Estimates, from a fitted model

For each compound: ML-estimated enthalpy of formation [eV/atom]; ML-estimated volume per atom [Å^3]; ML-estimated shear modulus [GPa]
Ti3Si5O16 -3.17 11.76 70
YZn1.92Co0.08 -0.43 19.78 43.5
Sr5PN5 -0.97 18.93 33.2
AlCr6 -0.03 12.39 102
NaCaN (space group Pnma) -0.54 16.86 36.2
OsN (space group Pm-3m) 0.22 10.17 148
AgO3 0.13 13.10 18.2
CuAlSiO4F -2.79 10.36 72
LuMo3 -0.01 17.68 76
Tl4CoI6 (space group P4nc) -0.55 37.7 6.8
AuBO3 -1.29 11.67 33.7
CdBr -0.80 29.2 9.0
Rb2CeNaBr6 -2.11 36.5 7.7
DyHfSc10As2S11 -2.01 19.38 50.0
PrOF -4.16 15.18 58
TeAuBr7 -0.31 33.8 5.2